Sc₅Si₃/β-Ga₂O₃(100) / ML-r2SCAN with HSE06 band edges (remark: this method failed a lab check) / electron barrier: 0.0 eV